A fitted model's guesses for materials that may not exist

According to ML-r2SCAN, PdSn2 in Fm-3m, no. 225 has a mean linear thermal expansion at 300 K of 15.4 ppm/K. According to ML-r2SCAN, quasi-harmonic to first order, BeIr5NiSi5 in P42/m, no. 84 has a mean linear thermal expansion at 300 K by r2SCAN of 6.7 10⁻⁶/K. At the ML-r2SCAN level, K3Mn2O32Pa3Sr4V6 in C2/m, no. 12 shows a mean linear thermal expansion at 300 K of 8.2 ppm/K. At the ML-r2SCAN level, Cu2In2RuZn8 in P-43m, no. 215 shows a mean linear thermal expansion at 300 K of 18.1 ppm/K. At the ML-r2SCAN level, B2W in P63/mmc, no. 194 shows a mean linear thermal expansion at 300 K of 4.5 ppm/K. According to ML-r2SCAN, quasi-harmonic to first order, Ca7SnNb8F48 in P1 has a mean linear thermal expansion at 300 K by r2SCAN of 18.6 10⁻⁶/K. At the ML-r2SCAN, quasi-harmonic to first order level, Zr2Ta in Cm shows a mean linear thermal expansion at 300 K by r2SCAN of 7.0 10⁻⁶/K. According to ML-r2SCAN+rVV10, SnSr2Te3 in Immm, no. 71 has a mean linear thermal expansion at 300 K of 16.3 ppm/K. At the ML-r2SCAN, quasi-harmonic to first order level, B2Ni5U in Immm, no. 71 shows a mean linear thermal expansion at 300 K by r2SCAN of 9.8 10⁻⁶/K. According to ML-r2SCAN, quasi-harmonic to first order, La12O9P4Te3 in R3, no. 146 has a mean linear thermal expansion at 300 K by r2SCAN of 9.7 10⁻⁶/K. At the ML-r2SCAN level, Li4P3RaSi in Pm, no. 6 shows a mean linear thermal expansion at 300 K of 19.2 ppm/K. At the ML-r2SCAN level, Am2AuCl2O4 in P42/nnm shows a mean linear thermal expansion at 300 K of 12.4 ppm/K. At the ML-r2SCAN, quasi-harmonic to first order level, BaHgSnSr in Amm2, no. 38 shows a mean linear thermal expansion at 300 K by r2SCAN of 18.6 10⁻⁶/K. At the ML-r2SCAN level, BaO4SiSr in P-3m1, no. 164 shows a mean linear thermal expansion at 300 K of 13.2 ppm/K. At the ML-r2SCAN level, W6Ni6C in Fd-3m shows a mean linear thermal expansion at 300 K of 6.8 ppm/K. According to ML-r2SCAN, CuGaInO4 in P21/m, no. 11 has a mean linear thermal expansion at 300 K of 7.4 ppm/K.